* Pb3Zn in contact with HfO2, with 7 interfacial O atoms per nm²: ML-DFT (r2SCAN) (remark: a learned potential made the glass; this method failed a lab check) effective work function of the metal on the dielectric 4.82 eV
* MoO5Zn3 (Cmc21, no. 36): ML-hybrid DFT (HSE06) ion-clamped dielectric constant 4.89
* MgFe2O4 (I-42d): ML-r2SCAN, quasi-harmonic to first order mean linear thermal expansion coefficient at 300 K from r2SCAN 2.2 10⁻⁶/K
* a-Si-Ti-Mg-O (cation ratio Si:Ti:Mg = 87:8:5): an ML model of a learned potential mass density 2.22 g/cc